Estimates, from a fitted model

# ML-estimated melting point [K]; ML-estimated heat conductivity [W/(m K)]; ML-estimated mean atomic volume [Å³]; ML-estimated Young's modulus [GPa]; ML-estimated linear coefficient of thermal expansion [10⁻⁶/K]
chromium dinitride (CrN₂) is 1900 56 7.9 602 6.1
Cs₃CeI₆ is 910 0.48 52 13.7 30
ScSn is 1700 24 23 106 14
PrCuO₃ is 1700 4.7 11.4 186 12
Li₂Ce is 670 12 27 18.4 26
Ca₄NiH₄ (I4/m) is 1000 25 17.1 58 22
Ag₂CdSiS₄ is 1200 0.56 22 47.8 6.7
Cr₃.₈₅Pt₀.₁₅ is 2000 15 12.1 268 9
Eu3Hg3Ge3Bi4S18 is 1100 0.66 24 52 12
FeAgP is 1200 5.0 14.3 142 15
Ti₂NiO₅ is 1900 3.9 10.8 218 9
Tm₂₆V₈In₉ (P4/mbm) is 1400 1.5 25 98 11
Cs₃In₂I₉ (P3̄m1) is 710 0.34 46 14.4 35
F₂ (P6₃/mmc) is 76 2.5 15.1 8.7 43
GdPd₂ (I4/mmm) is 1700 18 18.4 118 12
EuS₂ is 1600 2.5 22 82 14